Machine-learning estimates for possibly hypothetical materials.

AlLa3O7 (Cmcm) | ML-r2SCAN meta-GGA | vibrational Helmholtz energy A_vib at 100 K: 51.0 meV/atom
CrLuO3 (Pnma) | ML-r²SCAN+U | vibrational Helmholtz energy A_vib at 100 K: 67.0 meV/atom
Mn15O20Cl6 (Fm-3m) | ML-r²SCAN+U | vibrational Helmholtz energy A_vib at 100 K: 63.3 meV/atom
C3H6CuO7P (P-1) | ML-r²SCAN+rVV10 | vibrational Helmholtz energy A_vib at 100 K: 176.3 meV/atom
Al2LiAgSe4 (P1) | ML-r2SCAN meta-GGA | vibrational Helmholtz energy A_vib at 100 K: 30.8 meV/atom
AgAl2KO4 (P2/m) | ML-r2SCAN meta-GGA | vibrational Helmholtz energy A_vib at 100 K: 70.0 meV/atom
TiCaO3 (R3c) | ML-r²SCAN+U | vibrational Helmholtz energy A_vib at 100 K: 64.7 meV/atom
FeAgO2 (P2/c) | ML-r²SCAN+U | vibrational Helmholtz energy A_vib at 100 K: 53.0 meV/atom
Tl2TiTe5 (Pnma) | ML-r2SCAN meta-GGA | vibrational Helmholtz energy A_vib at 100 K: 4.0 meV/atom
GdNaO2 (R-3m) | ML-r²SCAN+U | vibrational Helmholtz energy A_vib at 100 K: 46.4 meV/atom
KMnCO3F (R-3c) | ML-r²SCAN+U | vibrational Helmholtz energy A_vib at 100 K: 78.1 meV/atom
GaCd2HfTe4 (I-42m) | ML-r²SCAN+rVV10 | vibrational Helmholtz energy A_vib at 100 K: 8.0 meV/atom